Surrogate-model predictions

monoclinic HfO2, Na at an interstitial site with C at a site normally held by O as its nearest neighbour | estimated HSE06 (remark: shallow levels aren't counted) | E(+5/+2) − E_VBM 2.62 eV